Estimates for ideal, clean interfaces

We ran ML-r2SCAN+rVV10 on Pm-3m MgAu(110) on Fd-3m LaPt2(110) and found that its W_sep is 2.17 J m⁻². We ran ML-r2SCAN+rVV10 on PrHg(100) on GeSe(001) (remark: this method failed a lab check: work of separation) and found that its W_sep is 2.66 J m⁻². When Ni(001) on Ga2O3(11−20) (corundum structure) is calculated with ML-r2SCAN+rVV10 (remark: this method failed a lab check: a work of adhesion's change between two substrates), the W_sep is 2.05 J m⁻². When CuTe(001) on NbGa3(101) is calculated with ML-r2SCAN+rVV10, the W_sep is 0.89 J m⁻². We ran ML-r2SCAN+rVV10 on Nd(0001) on Pd7Se4(110) and found that its W_sep is 3.12 J m⁻². We ran ML-r2SCAN+rVV10 on Fd-3m YPt2(110) on Fd-3m LuIr2(100) and found that its W_sep is 3.46 J m⁻². When Pd(001) on ZrSi2(001) (C49 structure) is calculated with ML-r2SCAN+rVV10 (remark: this method has passed no lab check, and failed one on pairs that react), the W_sep is 4.31 J m⁻². We ran ML-r2SCAN+rVV10 on P-31m SrSb2O6(11-20) on Pnma YAlO3(110) and found that its W_sep is 2.4 J m⁻². When Hf2Si(101) on LaCuOSe(101) is calculated with ML-r2SCAN+rVV10 (remark: this method failed a lab check: work of separation), the W_sep is 2.13 J m⁻². We ran ML-r2SCAN+rVV10 on Aem2 Ta3S2(010) on P3121 GeO2(10-10) (remark: this method failed a lab check: work of separation) and found that its W_sep is 0.83 J m⁻². We ran ML-r2SCAN+rVV10 on Y4C5(100) on Ru5Si3(110) and found that its W_sep is 2.55 J m⁻². When CuAl(11-2) on Sn(110) is calculated with ML-r2SCAN+rVV10, the W_sep is 2.04 J m⁻². When Au(100) on PtP2(100) is calculated with ML-r2SCAN+rVV10 (remark: this method failed a lab check: work of separation), the W_sep is 2.33 J m⁻². We ran ML-r2SCAN+rVV10 on HoRh(110) on KLaO2(10-14) (remark: this method failed a lab check: work of separation) and found that its W_sep is 0.94 J m⁻². When C2/m TaTe2(20-1) on Pm-3m LaPb3(100) is calculated with ML-r2SCAN+rVV10, the W_sep is 1.17 J m⁻². We ran ML-r2SCAN+rVV10 on Mo3B2(100) on LaMg2(100) and found that its W_sep is 3.27 J m⁻².